Learned estimates of DFT results

1. C$_{7}$H$_{10}$N$_{2}$O (space group Pca2$_{1}$): ML-r2SCAN+rVV10 and r2SCAN polaronic binding energy of a hole 151 meV
2. a-Al$_{0.69}$Lu$_{0.16}$Si$_{0.15}$O$_{1.575}$: ML-r2SCAN+rVV10 (remark: a learned potential made the glass) average bond length d$_{avg}$ 1.880 Å
3. Co2Ga (space group Pnma): ML-r2SCAN optical dielectric constant (real part, 633 nm) -6.8
4. P (space group Fm$\bar{3}$m): ML-r2SCAN+rVV10 Debye temperature from the first moment of the phonon density of states 484 K
5. Zr$_{2}$Sr$_{2}$N$_{2}$S$_{3}$ (space group C2/m): ML-r2SCAN universal anisotropy factor A$_{U}$ 0.76
6. La2Ru2GeSi (space group P4mm): ML-r2SCAN second-order elastic constant C$_{66}$ 88.7 GPa
7. Zn$_{3}$MgS$_{4}$ (space group I$\bar{4}$2m): ML-r2SCAN+rVV10 Young modulus 78 GPa
8. Ir$_{6}$TiCr (space group P4/mmm): ML-r2SCAN abs. cross section per particle volume (small sphere in water, 400–700 nm) 6.65 μm²/μm³